Surrogate-model predictions

When Re on Zn's site next to Si on Ga's site in InGaZnO4 [P2/m] (an ordered alloy) is calculated with ML-HSE06 (remark: shallow levels aren't counted), the transition level below conduction band (+5/+4) is 2.28 eV.

We ran ML-estimated HSE06 on the (C(i)–F(C)) defect complex in cubic diamond (C) (remark: shallow levels aren't counted) and found that its transition level below conduction band (-1/-2) is 0.27 eV.

When the (Li(i)–P(Si)) defect complex in quartz (SiO2) [P3221] is calculated with ML-HSE06 (remark: shallow levels aren't counted), the transition level below conduction band (+2/0) is 3.47 eV.

When the (Na(i)–Nb(Zn)) defect complex in wurtzite ZnO is calculated with ML-HSE06 (remark: shallow levels aren't counted), the transition level below conduction band (+3/+2) is 0.98 eV.

We ran ML-predicted HSE06 on the (Li(i)–F(S)) defect complex in 2H-MoS2 [P63/mmc] (remark: shallow levels aren't counted) and found that its transition level below conduction band (+1/0) is 0.73 eV.

When Sr on Cu's site next to interstitial Ni in Cu2O [Pn-3m] is calculated with estimated HSE06 (remark: shallow levels aren't counted), the transition level below conduction band (+2/+1) is 1.79 eV.

When the (Y(Hf)–K(Hf)) defect complex in ZrHfO4 [Pc] (long-range-ordered alloy) is calculated with estimated HSE06 (remark: shallow levels aren't counted), the transition level below conduction band (+1/0) is 4.91 eV.

We ran ML-predicted HSE06 on the (P(S)–Nb(W)) defect complex in 2H-WS2 (remark: shallow levels aren't counted) and found that its transition level below conduction band (0/-1) is 1.22 eV.